Estimates for ideal, clean interfaces

When C11b TaNi₂(001) deposited on rhombohedral PdCoO₂(011̄2) is calculated with estimated r2SCAN+rVV10, the work of separation per unit area is 2.8 J/m2.
We ran estimated r2SCAN+rVV10 on cubic NiAl(110) deposited on cubic CoAl(100) and found that its work of separation per unit area is 4.8 J/m2.
When t-HfO₂(001) deposited on cubic GaSb(110) is calculated with estimated r2SCAN+rVV10, the work of separation per unit area is 0.5 J/m2.
We ran estimated r2SCAN+rVV10 on cubic Ir(100) deposited on cubic Cu₃TaSe₄(100) (remark: this method failed a lab check: work of separation) and found that its work of separation per unit area is 1.6 J/m2.
We ran estimated r2SCAN+rVV10 on Fm-3m Cu(100) on R-3m Cs2O(0001) (remark: this method failed a lab check: work of separation) and found that its work of separation per unit area is 0.6 J/m2.
When monoclinic Pt₃Si(110) deposited on high-temperature BaGeO₃(001) is calculated with estimated r2SCAN+rVV10 (remark: this method failed a lab check: work of separation), the work of separation per unit area is 1.2 J/m2.
We ran estimated r2SCAN+rVV10 on B2 HoHg(100) deposited on HfO₂(010) [Pbca] (remark: this method failed a lab check: work of separation) and found that its work of separation per unit area is 2.9 J/m2.
We ran estimated r2SCAN+rVV10 on hexagonal Sc₅Si₃(101̄0) deposited on cubic NaCl(100) (remark: this method failed a lab check: work of separation) and found that its work of separation per unit area is 0.6 J/m2.
We ran estimated r2SCAN+rVV10 on β-Co(100) deposited on rhombohedral NiS(022̄1) and found that its work of separation per unit area is 2.7 J/m2.
We ran estimated r2SCAN+rVV10 on α-CaF₂(110) deposited on B1 LiH(100) and found that its work of separation per unit area is 0.7 J/m2.
When rhombohedral Ti₅Al₂C₃(0001) deposited on rhombohedral Ba₂NF(011̄2) is calculated with estimated r2SCAN+rVV10 (remark: this method failed a lab check: work of separation), the work of separation per unit area is 0.7 J/m2.
We ran estimated r2SCAN+rVV10 on hexagonal BaAgSb(101̄0) deposited on rhombohedral LaAlO₃(101̄1) and found that its work of separation per unit area is 0.7 J/m2.
We ran estimated r2SCAN+rVV10 on layered LiNbO₂(0001) deposited on loellingite FeAs₂(010) and found that its work of separation per unit area is 0.9 J/m2.
We ran estimated r2SCAN+rVV10 on B2 NdHg(100) deposited on cubic HfB₁₂(100) and found that its work of separation per unit area is 3.9 J/m2.
When Ia-3 Gd2O3(110) on Fm-3m CeO2(110) is calculated with estimated r2SCAN+rVV10, the work of separation per unit area is 2.4 J/m2.
We ran estimated r2SCAN+rVV10 on cubic K₂Se(110) deposited on orthorhombic GeSe(001) and found that its work of separation per unit area is 0.5 J/m2.